According to ML-r2SCAN, Nb4AlC3 in P63/mmc has an atomisation energy per atom of 7.2 eV atom⁻¹.
At the ML-r2SCAN+rVV10 level, gadolinium tantalate in Pbcm, no. 57 shows an atomisation energy per atom of 7.5 eV atom⁻¹.
According to ML-r2SCAN, Y$_{19}$Al$_4$SiSnN$_{13}$ in C2/m, no. 12 has an atomisation energy per atom of 5.8 eV atom⁻¹.
According to ML-r2SCAN, Ba$_2$Pt$_2$In in P4/mbm, no. 127 has an atomisation energy per atom of 4.3 eV atom⁻¹.
At the ML-r2SCAN level, Ga$_2$Ge in P2/m, no. 10 shows an atomisation energy per atom of 3.1 eV atom⁻¹.
According to ML-r2SCAN+rVV10, La$_6$AsTe$_2$S$_3$ in R3m, no. 160 has an atomisation energy per atom of 5.7 eV atom⁻¹.
According to ML-r2SCAN+rVV10, Cs4K3NaW4S16 in F-43m has an atomisation energy per atom of 4.3 eV atom⁻¹.
According to ML-r2SCAN, Rb$_2$KEuF$_6$ in P2$_1$/c, no. 14 has an atomisation energy per atom of 4.4 eV atom⁻¹.